This document contains no calculations or measurements, only machine-learned estimates of what each named method would give. Some random noise has been added.

For a system consisting of SiGe with substitutional Cu on the Si site sitting right next to the Sn-on-Si substitution (remark: all defects neutral), the ML-estimated HSE06 pairwise binding energy is 0.2 eV.
Next is an interface between amorphous Ga0.9Al0.1O1.5 and Si(001) containing the Cl_i defect (remark: an idealized interface; a learned potential made the glass), where ML-estimated r2SCAN puts the segregation energy per atom (most stable interface position minus a position inside the semiconductor) at -4.5 eV.
ML-estimated HSE06 predicts the incremental binding energy (separate cluster and interstitial minus the combined complex, all neutral) for the TeV cluster in Si after capturing interstitial Ta to be 2.8 eV.
For the interfacial work of separation (both surfaces relaxed, impurity retained by the one that binds it more strongly) of the Mo(110)-on-rock salt-type NaCl(110) interface carrying N at a dose of 9.1e14 cm^-2 (remark: this method failed a lab check: a work of adhesion's change between two substrates), ML-estimated r2SCAN+rVV10 yields about 0.5 J/m2.
Based on ML-estimated HSE06, the total vacancy-dopant binding energy for the AlSV cluster in silicon (remark: all defects neutral) is estimated at 4.43 eV.
The ML-estimated r2SCAN+rVV10 prediction for the work of separation (relaxed, with the impurity staying on whichever surface gives the lower energy) of Ti-ended Mn5Si3-type Ti5Si3(10-11) covered first with an amount of O equivalent to 0.40 ML and then with Na(110) (remark: this method has passed no lab check, and failed one on pairs that react) is 0.9 J/m2.
In ML-estimated HSE06, the pairwise binding energy associated with SiGe containing the Co_Si substitutional defect and a single Fe interstitial as nearest neighbours (remark: all defects neutral) is 2.2 eV.
